Surrogate-model predictions

Crystal, Method, Remark, Work of separation [J/m²]
orthorhombic Fe₃Al₂Si₄(001)/orthorhombic Cu₂MgSiS₄(010) interface, ML-r²SCAN+rVV10, this method failed a lab check: work of separation, 1.62